Q: What does ML-r²SCAN+rVV10 give for Y4BiIn2P [P2/m]?
A: The DOS at the Fermi level (SOC included) is 0.426 per eV per atom.

Q: What does ML-r2SCAN meta-GGA give for MgNiRhZn [F-43m, cubic]?
A: The DOS at the Fermi level (SOC included) is 0.334 per eV per atom.